- silver(I) molybdate (Fddd), As atom occupying an O lattice site (As_O): ML-HSE06 (remark: further charges may be stable) ε(0/−) − Ev 1.61 eV
- barium niobium oxide (Ba5Nb4O15) (P-3c1), neutral O monovacancy (V_O), O-rich conditions: ML-HSE06 defect formation enthalpy ΔHf 5.82 eV
- VFe4Ni3B3Rh(130) (Cmcm): ML-r²SCAN surface energy γ 2.60 J/m²
- strontium lanthanum oxide (Sr2La2O5) (Cmce), (100) facet: ML-r²SCAN IP 3.69 eV
- Si23.9B16O36.7N23.4 glass: ML-r2SCAN+rVV10 (remark: a learned potential made the glass) Young's modulus 98 GPa
- CuGaPaSe3 (P21/m): ML-r²SCAN conduction-band effective mass 6.6 m0
- gallium hafnium oxide (Ga2HfO5) (P21/c): ML-r²SCAN αV/3 at 300 K 4.4 ×10⁻⁶ K⁻¹
- intermetallic IrIn (P6/mmm): ML-r²SCAN ρ(300 K) 12.6 μΩ·cm
- SiO2 covered by Mg3Ca: ML-r²SCAN (remark: a learned potential made the glass; this method failed a lab check) effective work function 3.08 eV
- Ti9Nb27Ga4Co2Ni6 (P4/mmm): ML-r²SCAN bare plasma frequency ωpl 2.65 eV
- interface of In0.0625Ga0.9375N with Al0.125Ga0.875N on In0.1875Ga0.8125N(0001): ML-HSE06 + SOC (remark: this method failed a lab check) conduction band step from In0.0625Ga0.9375N to Al0.125Ga0.875N 0.26 eV
- bismuth gallium selenide (BiGaSe3) (Cmc21): ML-r2SCAN+rVV10 hole mass 0.86 m0
- Zn2GaSbN4 (Pmn21): ML-HSE06 estimated E_gap 1.79 eV
- Y2SiO5(−111) (X2 oxyorthosilicate type) covered by Ta(110): ML-r2SCAN+rVV10 with HSE06 band edges n-SBH 2.30 eV
- amorphous W43Zn37Al20 oxide: ML-r2SCAN+rVV10 (remark: a learned potential made the glass) energy of formation ΔEf -2.26 eV atom⁻¹
- Zr-Mg-Hf-O glass (cation ratio Zr:Mg:Hf = 59:32:9): ML-r2SCAN+rVV10 (remark: a learned potential made the glass) gravimetric density 5.34 g/cm³
- CoSi2(110) contact to monolayer SnSe: ML-r2SCAN+rVV10 work of separation without relaxation 1.60 J/m²
- Zr2TiCu (P4/mmm): ML-r²SCAN formation energy from the elements -0.04 eV atom⁻¹
- interface of In0.875Ga0.125As with In0.6875Ga0.3125As0.375P0.625 on InP(110): ML-HSE06 + SOC (remark: this method failed a lab check) valence band step from In0.6875Ga0.3125As0.375P0.625 to In0.875Ga0.125As 0.37 eV
- SrMgIn2Ga2O8 (R3): ML-r²SCAN conduction-band effective mass 0.33 m0
- intermetallic SrCo4Zn8 (P-6), neutral Zn monovacancy (V_Zn), Zn-rich conditions: ML-r²SCAN defect formation enthalpy ΔHf 0.99 eV
- Pb2Bi2S5 homobilayer: ML-r2SCAN+rVV10 (remark: this method failed a lab check) ideal work of separation 0.286 J/m²
- Co3SiSn3Au4(100) (Ima2): ML-r²SCAN work function Φ 4.66 eV
- TiSnO4 (Cmmm), (110) surface: ML-r²SCAN surface energy γ 1.23 J/m²